Machine-learning estimates, not calculations

{"compound": "Pnma SrZrO3(101) covered by P4/mmm Ba2Nb5O9(001)", "method": "ML-predicted r²SCAN+rVV10", "remark": "this method failed a lab check: work of separation", "work of separation [J/m²]": 2.6}